Surrogate-model predictions

1. tetragonal CuAu(101) covered by hexagonal TaB2(0001): ML-estimated r2SCAN+rVV10 work of separation 4.06 J m⁻²
2. cubic Cs2TeBr6(100) covered by cubic SrTe(100): ML-estimated r2SCAN+rVV10 work of separation 0.18 J m⁻²
3. scheelite-type CaZnF4(112) covered by orthorhombic Pt3Ge2(100): ML-estimated r2SCAN+rVV10 (remark: this method failed a lab check: work of separation) work of separation 0.73 J m⁻²
4. rhombohedral MnTiO3(0001) covered by L12 Ni3Si(110): ML-estimated r2SCAN+rVV10 (remark: this method failed a lab check: work of separation) work of separation 2.07 J m⁻²
5. Fd-3m LuIr2(100) on Cmcm YSi(010): ML-estimated r2SCAN+rVV10 work of separation 2.99 J m⁻²
6. orthorhombic CoAsS(010) covered by cubic GaP(100): ML-estimated r2SCAN+rVV10 work of separation 1.22 J m⁻²
7. hexagonal AlN(0001)A covered by D03 LaMg3(111): ML-estimated r2SCAN+rVV10 (remark: this method failed a lab check: work of separation) work of separation 3.34 J m⁻²
8. C2/c ZrMo2O8(20-1) on F-43m AlP(111)A: ML-estimated r2SCAN+rVV10 work of separation 1.98 J m⁻²
9. cubic K2O(110) covered by hexagonal TaB2(10-12): ML-estimated r2SCAN+rVV10 (remark: this method failed a lab check: work of separation) work of separation 2.14 J m⁻²
10. fcc Pd(111) covered by tetragonal Zr3Ge(100): ML-estimated r2SCAN+rVV10 work of separation 4.63 J m⁻²
11. cubic Li2AgSb(110) covered by L12 NbIr3(110): ML-estimated r2SCAN+rVV10 (remark: this method failed a lab check: work of separation) work of separation 3.15 J m⁻²
12. hexagonal Ti2InN(0001) covered by cubic ZrRh3(111): ML-estimated r2SCAN+rVV10 work of separation 5.26 J m⁻²
13. ferroelectric orthorhombic HfO2(110) covered by cubic CsCl(110): ML-estimated r2SCAN+rVV10 work of separation 0.66 J m⁻²
14. P21/m Nb2Se3(10-1) on Fm-3m LaH2(111): ML-estimated r2SCAN+rVV10 work of separation 1.48 J m⁻²
15. cubic TiCoSb(100) covered by cubic NaBr(100): ML-estimated r2SCAN+rVV10 work of separation 0.82 J m⁻²
16. cubic NbO(100) covered by hexagonal NbAu2(10-11): ML-estimated r2SCAN+rVV10 work of separation 3.54 J m⁻²
17. triclinic HfZrO4(110) [baddeleyite (110)] covered by monoclinic Pt3Si(110): ML-estimated r2SCAN+rVV10 (remark: this method failed a lab check: work of separation) work of separation 1.74 J m⁻²
18. R-3 BaSnF6(11-20) on Fd-3m Bi2Sn2O7(110): ML-estimated r2SCAN+rVV10 work of separation 0.38 J m⁻²
19. rhombohedral Bi2Te3(0001) covered by orthorhombic Y4C5(010): ML-estimated r2SCAN+rVV10 (remark: this method failed a lab check: work of separation) work of separation 1.71 J m⁻²
20. hexagonal TaB2(10-12) covered by L12 VIr3(110): ML-estimated r2SCAN+rVV10 work of separation 4.76 J m⁻²
21. cubic SrMg(110) covered by tetragonal Ni3P(100): ML-estimated r2SCAN+rVV10 work of separation 2.45 J m⁻²
22. hexagonal Si3N4(10-10) covered by hexagonal Dy(10-10): ML-estimated r2SCAN+rVV10 (remark: this method failed a lab check: work of separation) work of separation 3.57 J m⁻²
23. tetragonal AlInP2(112) [zincblende (110)] covered by antifluorite Mg2Si(110): ML-estimated r2SCAN+rVV10 work of separation 1.13 J m⁻²
24. tetragonal ZnGa2Se4(100) covered by η′-Cu6Sn5(001): ML-estimated r2SCAN+rVV10 (remark: this method failed a lab check: work of separation) work of separation 0.66 J m⁻²
25. tetragonal NbPd3(101) covered by tetragonal Mo2B(101): ML-estimated r2SCAN+rVV10 work of separation 5.38 J m⁻²
26. Pnma Pt2Ge3(100) on P63/mmc Cd(0001): ML-estimated r2SCAN+rVV10 work of separation 1.91 J m⁻²
27. P63/mmc Ti3Al(10-10) on Fm-3m PbS(100): ML-estimated r2SCAN+rVV10 (remark: this method failed a lab check: work of separation) work of separation 2.69 J m⁻²
28. Pnnm NiSb2(101) on Fm-3m K2S(111): ML-estimated r2SCAN+rVV10 (remark: this method failed a lab check: work of separation) work of separation 0.39 J m⁻²
29. hexagonal MoC(11-20) covered by tetragonal FeNi(101): ML-estimated r2SCAN+rVV10 work of separation 4.28 J m⁻²
30. trigonal Ge2Sb2Te5(0001) covered by zinc-blende AlSb(111)A: ML-estimated r2SCAN+rVV10 work of separation 0.49 J m⁻²
31. cubic CuI(110) covered by orthorhombic Sc2S3(001): ML-estimated r2SCAN+rVV10 work of separation 0.48 J m⁻²
32. rutile RuO2(110) covered by cubic ScPt3(100): ML-estimated r2SCAN+rVV10 work of separation 3.16 J m⁻²